Machine-learning estimates, not calculations

Within ML-HSE06, a defect pair of Ta replacing Hf and C replacing Hf in monoclinic HfO2 [No. 14] (remark: shallow levels aren't counted) is found to have an ε(4+/3+) − E_v of 0.07 eV.

Within ML-predicted HSE06, a defect pair of Zn replacing Si and Ti replacing Si in 4H-SiC is found to have an E_bind (positive means attraction) for Ti_Si^{×} + Zn_Si′ → (Ti_Si–Zn_Si)′ of 0.17 eV.

Within ML-HSE06, a defect pair of P replacing O and Ga replacing Al in α-Al2O3 is found to have an E_bind (positive means attraction) for Ga_Al^{×} + P_O^{•} → (Ga_Al–P_O)^{•} of 0.35 eV.